Ca₂Ru₃Al₂B₄ [Fmmm] | ML-r²SCAN | interband imaginary permittivity ε″ at 1 eV: 25